These notes report only estimates from a machine-learned model of what the named methods would give, not calculations or measurements. Some random noise has been added.

If ML-HSE06 is used for the first-neighbour pair formed by Ru on the Al sublattice and Si at a site normally held by La in LaAlO3, the resulting neutral binding energy (referenced to the two isolated neutral defects, positive if pairing is favoured) is 0.7 eV.
In the ML-HSE06 description of interstitial S attached to a vacancy with one Zn on neighbouring lattice sites in germanium, the interstitial binding energy (relative to the existing neutral cluster and a distant neutral interstitial, positive if bound) is 4.06 eV.
In the ML-HSE06 description of a complex of the Li_i defect and Bi occupying one Zn site at nearest-neighbour separation in zinc-blende ZnS, the binding energy (neutral pair relative to its separate neutral parts, positive if bound) is about 0.90 eV.
Entry for an interstitial Cl atom at the interface that Ge(110) forms with Co (remark: an idealized interface): ML-r2SCAN interfacial segregation energy (energy at the preferred interface site, taking the semiconductor interior as zero) = -2.3 eV.
